Formula; Symmetry; Theory; Remark; Result
KTa0.5Sb0.5O3/K0.5Na0.5Ta0.25Nb0.75O3 on CaZrO3(001); -; an ML model of a dielectric-dependent hybrid + SOC; this method failed a lab check; CBM of the second layer relative to the first layer -1.33 eV
(010) YCa2SbO6 surface; P21/c; ML-r²SCAN; -; ionization energy 5.96 eV
LuSc3B4O12; P-1; ML-r²SCAN; -; estimated E_gap 4.89 eV
melt-quenched amorphous Zr21Ge15Sb8Te56; -; ML-r2SCAN+rVV10; a learned potential made the glass; E_form -0.32 eV/atom